| formula | space group | method | remark | result |
|---|---|---|---|---|
| largely disordered W$_3$Ba gate on HfSiO$_4$ | - | ML-DFT-r2SCAN | a learned potential made the glass | ideal work of separation with unrelaxed surfaces 2.5 J/m2 |
| non-crystalline As$_{12}$Sb$_{16}$Te$_{72}$ | - | ML-r²SCAN+D3 | a learned potential made the glass | formation energy per atom 0.1 eV per atom |
| LuPaSn$_2$Mn$_8$O$_{28}$ | P$\bar{1}$, No. 2 | ML-DFT-r2SCAN | - | formation energy -1.9 eV per atom |
| YCu$_2$ deposited on Si(100) | - | ML-r²SCAN with HSE06 band edges | this method failed a lab check | electron barrier height 0.2 eV |
| Ru$_2$Mg | Pnma, No. 62 | ML-DFT-r2SCAN | - | ρ(300 K) 36 μΩ-cm |
| Zr5GeSb3 | P63/mcm | ML-DFT-r2SCAN | - | estimated energy band gap 0.0 eV |
| non-crystalline Ge$_{31}$Si$_4$Sb$_{11}$Te$_{21}$Se$_{33}$ | - | ML-DFT-HSE06 | a learned potential made the glass | estimated band gap E$_g$ excluding band-tail states 1.6 eV |
| InGaP (In content 75%)/InAlAs (In content 43.75%), pseudomorphic on InP(110) | - | ML-HSE06+SOC | this method failed a lab check | CBO (In$_{0.4375}$Al$_{0.5625}$As − In$_{0.75}$Ga$_{0.25}$P) 0.3 eV |